# Output of a DFT surrogate (not simulated directly)

Q: What does ML-HSE06 give for Zr3PtNb4O12N4 (Cm, No. 8) (remark: without LO-TO splitting)?
A: The highest zone-center phonon frequency is 907 cm⁻¹.

Task: estimate the ML-r²SCAN+rVV10 with HSE06 band edges result for Pnma SrZnO2(001) on Fm-3m Rb2Se(110).
Answer: valence offset (film less substrate) -1.01 eV

Q: What does ML-HSE06 give for RaSmNaS3 (C2/m, No. 12) (remark: 4f levels left out)?
A: The predicted band gap is 2.86 eV.

Task: estimate the ML-PBEsol result for CaLaVNi2 (Pnma).
Answer: shear modulus 22.1 GPa

Task: estimate the ML-r²SCAN+rVV10 result for (ZrO2)0.71(Sc2O3)0.161(Al2O3)0.071(Ta2O5)0.058 glass (remark: a learned potential made the glass).
Answer: density 5.26 g/cm³

Task: estimate the ML-r2SCAN result for a (11-21) slab of NiZnSi (P-62m, No. 189).
Answer: surface energy 1.17 J/m²

Task: estimate the ML-r²SCAN+rVV10 result for the Pb (001)–OsB2 (210) interface (remark: this method failed a lab check).
Answer: work of separation 1.56 J/m²

Task: estimate the ML-r²SCAN+rVV10 result for C19H20Ru (P-1, No. 2).
Answer: formation energy 0.01 eV per atom